# A fitted model's guesses for real and hypothetical materials (not calculations)

Task: estimate the ML-r2SCAN meta-GGA result for Li4Be4S3O3 (P1).
Answer: isotopically pure average lattice thermal conductivity at 300 K (r2SCAN, BTE) 9.6 W/mK

Q: What does ML-r²SCAN+rVV10 give for Sm6AsPS6 (P-3c1) (temperature: 300)?
A: The isotopically pure average lattice thermal conductivity at 300 K (r2SCAN, BTE) is 3.7 W/mK.

Task: estimate the ML-r2SCAN meta-GGA result for Na2CaMg(PO4)2 (P21/c) (at 300 K).
Answer: κL (isotopically pure) 1.95 W/mK

Task: estimate the ML-r2SCAN meta-GGA result for ordered K0.5Na0.5Sn0.5Si1.5As3 (C2/c) (temperature: 300).
Answer: isotopically pure average lattice thermal conductivity at 300 K (r2SCAN, BTE) 0.66 W/mK

Task: estimate the ML-r2SCAN meta-GGA result for GeSn2As4 (I-42m) (at 300 K).
Answer: κL (isotopically pure) 9.0 W/mK

Task: estimate the ML-r2SCAN meta-GGA result for Ca3GaN3 (P4/mmm) (at 300 K).
Answer: κL (isotopically pure) 8.1 W/mK

Q: What does ML-r²SCAN+rVV10 give for HoPSe4 (C2/m) (at 300 K)?
A: The κL (isotopically pure) is 1.23 W/mK.

Task: estimate the ML-r2SCAN meta-GGA result for ordered In0.2Al0.8Sb (Imm2) (at 300 K).
Answer: κL (isotopically pure) 19.9 W/mK